crystal, method, density (d) [g/cm3]
Ga12S74Si14 glass, an ML model of a learned potential, 2.09
As19Ga9Se72 glass, an ML model of a learned potential, 4.31
"SiTiLaOxNy glass (Si:Ti:La = 67:24:9, O:N = 88:12)", an ML model of a learned potential, 3.04
non-crystalline As7Ga69Sb19Si5, an ML model of a learned potential, 5.01
amorphous As76Ti24 oxide, an ML model of a learned potential, 3.68
Ga7S82Sb11 glass, an ML model of a learned potential, 2.76
S5Sb35Se52Si8 glass, an ML model of a learned potential, 4.68
Sc0.71Si0.18Al0.11O1.59 glass, an ML model of a learned potential, 3.50
Sc0.46La0.33Ge0.21O1.605 glass, an ML model of a learned potential, 4.79
amorphous Sc46Y23Si21Ta10 oxide, an ML model of a learned potential, 4.43
amorphous Sr39Si35Ta26 oxynitride with 32% N, an ML model of a learned potential, 4.98
Al0.39Y0.39Ta0.22O1.72 glass, an ML model of a learned potential, 5.32